Estimates for ideal, clean interfaces

When Pm-3m TiIr3(110) on C2/m Sr2Ru3O10(10-1) is calculated with surrogate r2SCAN+rVV10, the work of separation is 4.21 J m-2.
When orthorhombic BaCu2Se2(001) covered by tetragonal Ta2Ni(110) is calculated with surrogate r2SCAN+rVV10 (remark: this method failed a lab check: work of separation), the work of separation is 3.75 J m-2.